Machine-learning estimates, not calculations

When the Li-Ga pair (Li(Zr)–Ga(Zr)) in m-zirconia is calculated with estimated HSE06, the binding energy (positive if they attract) (Ga_Zr(0) + Li_Zr(0) → Ga_Zr–Li_Zr(0)) is 1.24 eV.

We ran ML-predicted HSE06 on the F-C pair (F(i)–C(S)) in tungstenite (tungsten disulfide) (space group P6_3/mmc, no. 194) and found that its binding energy (positive if they attract) (between neutral defects) is 0.55 eV.

When the H-S pair (H(i)–S(O)) in cuprite cuprous oxide is calculated with estimated HSE06, the binding energy (positive if they attract) (Fermi level at mid-gap) is -0.06 eV.

When Au on Ge's site next to B on Ge's site in diamond-cubic Ge (space group Fd-3m) is calculated with ML-HSE06, the binding energy (positive if they attract) (Fermi level at the valence band's top) is 0.07 eV.

We ran ML-predicted HSE06 on In on Ga's site next to interstitial F in zinc-blende GaP (space group F-43m) and found that its binding energy (positive if they attract) (Fermi level at the conduction band's bottom) is 0.11 eV.

When the Nb-Mn pair (Nb(Sr)–Mn(Sr)) in antiferrodistortive strontium titanate is calculated with ML-HSE06, the binding energy (positive if they attract) (Mn_Sr(0) + Nb_Sr(+1) → Mn_Sr–Nb_Sr(+1)) is 0.19 eV.

We ran ML-HSE06 on the N-vacancy pair (N(i)–V(Al)) in wurtzite aluminum nitride (space group P6_3mc, no. 186) and found that its binding energy (positive if they attract) (v_Al(-2) + N_i(0) → v_Al–N_i(-2)) is 2.93 eV.

When the vacancy-P pair (V(Si)–P(O)) in alpha-quartz silica is calculated with estimated HSE06, the binding energy (positive if they attract) (Fermi level at the conduction band's bottom) is -0.6 eV.

We ran ML-HSE06 on the Zn-Mn pair (Zn(Ga)–Mn(Ga)) in beta-gallium oxide (space group C2/m, no. 12) and found that its binding energy (positive if they attract) (Mn_Ga(0) + Zn_Ga(-1) → Mn_Ga–Zn_Ga(-1)) is 0.14 eV.

When the S-Pd pair (S(Si)–Pd(Si)) in diamond cubic silicon (space group Fd-3m, no. 227) is calculated with ML-HSE06, the binding energy (positive if they attract) (Fermi level at mid-gap) is 1.54 eV.

We ran estimated HSE06 on the Ta-Si pair (Ta(B)–Si(B)) in cubic boron arsenide (space group F-43m, no. 216) and found that its binding energy (positive if they attract) (Si_B(+1) + Ta_B(0) + e⁻ → Si_B–Ta_B(0)) is 0.17 eV.

We ran ML-predicted HSE06 on the Sc-La pair (Sc(Zr)–La(Zr)) in monoclinic HZO (space group Pc, no. 7) (ordered arrangement of the alloy atoms) and found that its binding energy (positive if they attract) (Fermi level at the host's own trapped hole's level) is 0.94 eV.

When the Se-F pair (Se(Si)–F(C)) in 4H-silicon carbide is calculated with ML-HSE06, the binding energy (positive if they attract) (F_C(+1) + Se_Si(+2) → F_C–Se_Si(+3)) is 0.78 eV.

We ran ML-estimated HSE06 on the vacancy-Ta pair (V(O)–Ta(Al)) in theta-alumina and found that its binding energy (positive if they attract) (between neutral defects) is 1.26 eV.

When the F-C pair (F(As)–C(As)) in zinc-blende gallium arsenide (space group F-43m, no. 216) is calculated with ML-predicted HSE06, the binding energy (positive if they attract) (Fermi level at mid-gap) is 0.63 eV.

When the Ga-Lu pair (Ga(i)–Lu(Ga)) in wurtzite gallium nitride (space group P6_3mc, no. 186) is calculated with ML-HSE06, the binding energy (positive if they attract) (Lu_Ga(0) + Ga_i(+1) → Lu_Ga–Ga_i(+1)) is 0.39 eV.